Surrogate-model predictions

ML-predicted r²SCAN+rVV10 run on Nb3Sn(111)/CaF2(111) interface (remark: this method failed a lab check: work of separation) finished: ideal work of separation (W_sep) = 0.87 J/m^2
ML-predicted r²SCAN+rVV10 run on Fm-3m Au(111) on Pnma SrRuO3(100) finished: ideal work of separation (W_sep) = 1.57 J/m^2
ML-predicted r²SCAN+rVV10 run on RbPrSe2(0001)/Sn2S3(001) interface finished: ideal work of separation (W_sep) = 0.37 J/m^2
ML-predicted r²SCAN+rVV10 run on CoAl(100)/Cr(100) interface finished: ideal work of separation (W_sep) = 5.21 J/m^2
ML-predicted r²SCAN+rVV10 run on P-3m1 Ag2F(01-11) on P63/mmc Cr2AlC(10-10) finished: ideal work of separation (W_sep) = 1.78 J/m^2
ML-predicted r²SCAN+rVV10 run on Pnna GeAsSe(001) on Pbca HfO2(010) finished: ideal work of separation (W_sep) = 0.53 J/m^2
ML-predicted r²SCAN+rVV10 run on Pm-3m HoRh(110) on I4/mcm W5Si3(100) finished: ideal work of separation (W_sep) = 2.92 J/m^2
ML-predicted r²SCAN+rVV10 run on Ag2O3(010)/MgIn2S4(100) interface finished: ideal work of separation (W_sep) = 2.18 J/m^2
ML-predicted r²SCAN+rVV10 run on I-42m Cu2CdSiTe4(110) on Pm-3m BaZrO3(110) finished: ideal work of separation (W_sep) = 0.82 J/m^2
ML-predicted r²SCAN+rVV10 run on Pmmn TaNi3(010) on Fm-3m Au(110) finished: ideal work of separation (W_sep) = 3.85 J/m^2
ML-predicted r²SCAN+rVV10 run on Nb2C(011)/CrB4(100) interface finished: ideal work of separation (W_sep) = 4.51 J/m^2
ML-predicted r²SCAN+rVV10 run on MoP(0001)/CoSi2(111) interface finished: ideal work of separation (W_sep) = 4.69 J/m^2
ML-predicted r²SCAN+rVV10 run on Ba2Nb5O9(001)/Mo(110) interface finished: ideal work of separation (W_sep) = 2.06 J/m^2
ML-predicted r²SCAN+rVV10 run on Pm-3m MgPd(111) on Pm-3m NiAl(111) finished: ideal work of separation (W_sep) = 3.21 J/m^2
ML-predicted r²SCAN+rVV10 run on HfIr3(111)/PdSb2(111) interface finished: ideal work of separation (W_sep) = 3.03 J/m^2
ML-predicted r²SCAN+rVV10 run on SrCl2(110)/BaPbO3(001) interface finished: ideal work of separation (W_sep) = 0.71 J/m^2
ML-predicted r²SCAN+rVV10 run on CuTe(001)/SrCN2(01-12) interface (remark: this method failed a lab check: work of separation) finished: ideal work of separation (W_sep) = 0.29 J/m^2
ML-predicted r²SCAN+rVV10 run on ZrTe(10-11)/TaVO5(100) interface (remark: this method failed a lab check: work of separation) finished: ideal work of separation (W_sep) = 1.54 J/m^2
ML-predicted r²SCAN+rVV10 run on FeCo(110)/Er(0001) interface finished: ideal work of separation (W_sep) = 3.66 J/m^2
ML-predicted r²SCAN+rVV10 run on V2C(111)/Nb(100) interface finished: ideal work of separation (W_sep) = 4.6 J/m^2
ML-predicted r²SCAN+rVV10 run on BaAg2(011)/α-W(100) interface finished: ideal work of separation (W_sep) = 2.3 J/m^2
ML-predicted r²SCAN+rVV10 run on Nb3Ge(111)/Al(111) interface finished: ideal work of separation (W_sep) = 3.33 J/m^2
ML-predicted r²SCAN+rVV10 run on R-3m Sb(01-15) on Fm-3m HoTe(100) finished: ideal work of separation (W_sep) = 0.78 J/m^2
ML-predicted r²SCAN+rVV10 run on LiTl(110)/TiNiSn(110) interface (remark: this method failed a lab check: work of separation) finished: ideal work of separation (W_sep) = 2.01 J/m^2